Estimates for ideal, clean interfaces

{"compound": "rock-salt LaBi(100)/cubic LaPt2(111)", "method": "ML-predicted r²SCAN+rVV10", "work of separation [J/m²]": 1.73}
{"compound": "monoclinic Nb2Se(001)/fcc Co(111)", "method": "ML-predicted r²SCAN+rVV10", "work of separation [J/m²]": 2.21}
{"compound": "P63/mmc Os(0001) on Pnma PtSi(011)", "method": "ML-predicted r²SCAN+rVV10", "work of separation [J/m²]": 3.64}
{"compound": "Ca(001) on top of AlF3(11−20) (rhombohedral trifluoride structure)", "method": "ML-predicted r²SCAN+rVV10", "remark": "this method failed a lab check: a work of adhesion's change between two substrates", "work of separation [J/m²]": 0.7}